| Crystal | Functional | n-type SBH [eV] |
|---|---|---|
| Cr(110) on BeAl2O4(100) (olivine structure) | ML-r2SCAN+rVV10 with HSE06 band edges | 4.49 |
| CuZn(110)/YVO4(100) interface | ML-r2SCAN+rVV10 with HSE06 band edges | 0.36 |
| Cu(001) on Ca-ended CaSnO3(010) (orthorhombic perovskite structure) | ML-r2SCAN+rVV10 with HSE06 band edges | 0.64 |
| Cu(111) on KBr(110) (rock salt structure) | ML-r2SCAN+rVV10 with HSE06 band edges | 2.30 |
| CuAu(101)/tetragonal zirconia-structured ZrO2(101) interface | ML-r2SCAN+rVV10 with HSE06 band edges | 1.83 |
| Pb(111)/ZnO(10−10) interface | ML-r2SCAN+rVV10 with HSE06 band edges | -0.05 |
| Sb(0001)/Sn-terminated CaSnO3(010) interface | ML-r2SCAN+rVV10 with HSE06 band edges | 1.44 |
| Cr(110)/CaCO3(10−14) interface | ML-r2SCAN+rVV10 with HSE06 band edges | 2.88 |